At the ML-r2SCAN level, Zn and Se on each other's sites in cubic Zn3Sb2Se6 (I-43m) (charge: 0) shows a formation energy of a close antisite pair of 4.18 eV.
According to ML-r2SCAN, Pd and S on each other's sites in monoclinic Pd7S2 (P2_1/c) (charge: 0) has a formation energy of a close antisite pair of 1.97 eV.
According to ML-r2SCAN, Zn and Pd on each other's sites in rhombohedral ZnPdF6 (R-3) (charge: 0) has a formation energy of a close antisite pair of 2.21 eV.
According to ML-r2SCAN, Cs and Cr on each other's sites in monoclinic Cs3RbLu4Cr8O32 (P2_1/m) (charge: 0) has a formation energy of a close antisite pair of 5.67 eV.